These calculated values have been blurred a little, so none is exact.

In the approximate r2SCAN meta-GGA description of Pd migration by the interstitial mechanism in La2O3 (P-3m1, hexagonal, charge 0), the upper limit on E_mig for 3D diffusion is about 0.85 eV.
The upper limit on E_mig for 3D diffusion for migration of the Sn(Hf)–V(Hf) pair in monoclinic HfO2 (-4 charge state), according to approximate r2SCAN meta-GGA, is about 4.28 eV.
Estimated upper bound on the migration barrier in the (0 1 0) plane for Al diffusing interstitially in ordered ferroelectric ZrHfO4 (+3 charge state) (approximate r2SCAN meta-GGA): about 2.71 eV.
In the case of Au diffusing interstitially in θ-Al2O3 (+1 charge state), the upper bound on the migration barrier in the (2 0 -1) plane from approximate r2SCAN meta-GGA is 1.71 eV.
The predicted upper limit on E_mig for 3D diffusion for Br diffusing interstitially in tetragonal SnO (-1 charge state) (remark: The lowest form's or the saddle's largest moves, in the smaller cell and then in HSE06, add up to over 0.8 Å, so HSE06's value is less sure), using approximate r2SCAN meta-GGA, is about 1.33 eV.
